Properties predicted by machine learning for real and hypothetical materials (not first-principles results).

| compound | symmetry | system | functional | remark | result |
|---|---|---|---|---|---|
| cubic HfW2(111)/α-Ti3AlC2(0001) interface | - | - | ML-r2SCAN+rVV10 | this method failed a lab check | work of separation 6.1 J/m² |
| HfY2CaSe6 | #166 | hafnium vacancy | ML-HSE06 | further charges may be stable | transition level above valence band (0/-1) 0.6 eV |
| Li2Cs2Se3S | #129 | - | ML-r2SCAN+rVV10 | without LO-TO splitting | top optical phonon 447 cm-1 |
| ZrN(100)–α-In2Se3 monolayer (octahedral In down) interface | - | - | ML-r2SCAN+rVV10 | - | unrelaxed work of separation 2.0 J/m² |
| Au3Ge2Sb2 | #12 | - | ML-r2SCAN | - | shear modulus 17 GPa |
| GeNi2Sb | #21 | - | ML-PBEsol+SOC | - | phonon-limited resistivity at 300 K 15 μΩ cm |
| interface of AlAs with Zn0.1875Cd0.3125Mg0.5S, pseudomorphic on AlAs0.25P0.75(110) | - | - | ML-HSE06+SOC | this method failed a lab check | electron barrier from the first layer into the second 0.0 eV |
| GdB6 on Si(111) | - | - | ML-r2SCAN | - | interface energy 1.2 J/m² |
| TiAgRbF6 | #149 | - | ML-r2SCAN | - | predicted band gap 3.0 eV |
| Ca3Nd2MgSc6O16 | Cc | - | ML-HSE06 | 4f levels left out | predicted band gap 5.5 eV |
| V3ScBa2O11 | #14 | - | ML-HSE06 | - | static permittivity 13 |
| Ag3Sc | #221 | neutral silver vacancy, silver-rich environment | ML-r2SCAN | - | defect formation energy 1.0 eV |